Estimated by a model fitted to DFT

Crystal	Symmetry	Case	Functional	Remark	Result
aluminum arsenide (AlAs)	-	Re(i) diffusion, q=+3	surrogate r²SCAN	-	migration barrier 1.66 eV
α-quartz SiO2	P3221	F on O's site next to Zn on Si's site	surrogate HSE	-	binding energy Eb (positive = bound) for F(O)^{•} + Zn(Si)′′ → (F(O)–Zn(Si))′ 4 eV
gallium(III) arsenide (GaAs)	-	fluorine–sulfur defect pair (F(As)–S(As))	estimated HSE	-	binding energy Eb (positive = bound) for EF = Ev + Eg/2 0.38 eV
2H-tungsten diselenide	P6_3/mmc	beryllium–tantalum defect pair (Be(W)–Ta(W))	estimated HSE	shallow levels aren't counted	(−2/−3) CTL above the VBM 1.2 eV
wurtzite GaN	P63mc	interstitial Be next to interstitial Be	estimated HSE	shallow levels aren't counted	(+4/+2) CTL above the VBM 2.53 eV
2H-tungsten disulphide	-	silicon–vacancy defect pair (Si(S)–v(W))	ML-estimated HSE	shallow levels aren't counted	(0/−1) CTL above the VBM 0.65 eV
aluminum nitride (AlN)	-	calcium–cadmium defect pair (Ca(Al)–Cd(Al))	surrogate HSE	shallow levels aren't counted	(0/−1) CTL above the VBM 0.93 eV
hexagonal La2O3	P-3m1	C on La's site next to Na on La's site	ML-estimated HSE	shallow levels aren't counted	(−5/−7) CTL above the VBM 4.67 eV